# Values estimated by a neural network for real and hypothetical materials (not calculations)

Compound & Symmetry & Theory & Result \\
\hline
monoclinic Ca₈Hf₅Co₄N₁₄ (calcium hafnium cobalt nitride) & P2₁ & ML-r²SCAN & average volume per atom 13.9 Å³/atom \\
rhombohedral ZnCdCa₃As₂S₂ & R3̄m & ML-HSE06 & predicted min. direct gap 1.71 eV \\
rhombohedral ordered Mg₀.₆Zn₀.₄Ga₈Co₄ & R3m & ML-r²SCAN & elastic tensor component C33 198 GPa \\
triclinic CdSb₂Cl₁₂ & P1̄ & ML-r²SCAN+U+rVV10 & phonon cut-off frequency ν_max 376 cm⁻¹ \\
orthorhombic Ca₂PdAgGe₄ (calcium palladium silver germanide) & Amm2 & ML-r²SCAN & ratio of absorption cross-section to particle volume for a small sphere suspended in water at wavelengths of 700 to 1350 nm 7.71 μm²/μm³ \\
trigonal intermetallic Hf₃Fe₂Rh & P3̄m1 & ML-r²SCAN & lowest of the three principal unscreened plasma energies 3.87 eV \\
monoclinic Nb₃MoTe₈ (niobium molybdenum telluride) & Pm & ML-r²SCAN+rVV10 & elastic tensor component C12 24 GPa \\
tetragonal intermetallic NpRh₂ & I4/mmm & ML-r²SCAN & root-mean-square Fermi velocity 3.04 ×10⁵ m/s \\